Estimates, from a fitted model

# ML-estimated E_g [electronvolts]; ML-estimated high-frequency permittivity; ML-estimated Young modulus [GPa]; ML-estimated total thermal conductivity [W/(m K)]; ML-estimated bulk modulus [gigapascals]
Ba2Eu6Mn4Zn3P10: 0.9 11 90 1.7 53
tetragonal Rb$_{0.7}$Na$_{0.3}$YTe$_4$O$_{10}$ (P4$_2$/nbc, No. 133): 3.8 3.9 53 1.1 36.8
Ca$_2$NI: 2.9 4.9 90 2.7 58
Cu$_2$Zn$_{0.9}$Cd$_{0.1}$SnS$_4$: 1.5 7.3 77 3.7 70
Sr3Se3FO8: 4.5 3.2 69 1.4 54
C$_{0.95}$O$_{0.05}$: 1.9 5.7 190 90 107
Y$_{0.8}$Sc$_{0.2}$N: 1.5 9 320 7.3 182
RbMn$_3$Ti$_2$O$_6$: 1.6 4.6 140 2.9 108
monoclinic Sr$_2$ErPO$_6$ (P2$_1$/c, No. 14): 6.0 3.4 180 2.3 145
Eu$_{0.01}$Yb$_{1.99}$SO$_2$: 3.9 4.9 150 4.9 128
BaBiBO3F2 (P-6): 4.0 3.4 80 1.6 64
Bi$_3$S$_2$NO$_{11}$: 3.6 4.1 65 1.0 60
RbCe2Br7: 3.5 3.1 25 0.63 19.5
CaNdMn2Cl0.41O5.63: 1.4 5.4 160 2.3 136
Cs$_5$BiP$_{3.6}$Ti$_{0.4}$Se$_{12}$: 1.5 5.2 19 0.43 14.3
H2NiSe2Te9Tl6: 0.57 14 25 0.40 24.8
KFe$_2$Se$_{2.7}$S$_{0.3}$: 0.64 6.6 28 1.8 20.7
La$_3$YCuSe$_7$: 1.6 7.6 78 0.8 62
Tb(GaSe$_2$)$_3$: 2.1 6.9 58 0.79 46.3
In$_{0.97}$Ga$_{0.03}$As: 0.43 12 71 13 59
ZnS0.84O0.16: 3.1 5.1 90 5.5 84
Be3P4H20C4N1.4K0.6O12: 6.4 2.4 30 1.7 20.3
LiTaSe$_2$O$_7$: 4.4 3.9 78 1.8 40.8
hexagonal Mn$_2$STe (P6$_3$mc, No. 186): 2.5 7.0 43 2.3 45.2
In$_5$AgTe$_{7.85}$Se$_{0.15}$: 0.67 9 36 1.1 28.4
Ag$_3$SI$_{0.8}$F$_{0.2}$: 1.1 6.6 31 0.22 46.7
BaAg$_2$Ge$_{0.3}$Si$_{0.7}$S$_4$: 2.4 5.6 49 0.46 50
ErSeI (P4/nmm): 2.9 5.1 35 1.9 23.6
Cs$_2$TeO$_3$: 4.1 3.0 25 0.9 19.9
Cs$_2$Cd$_3$B$_{12.8}$La$_{3.2}$O$_{28}$: 4.4 3.0 90 2.1 77
Rb2SiB4O9: 6.9 2.4 80 2.2 52
Ba$_9$Sm$_3$Zn$_2$Co$_3$S$_{20}$: 1.7 5.3 68 0.79 55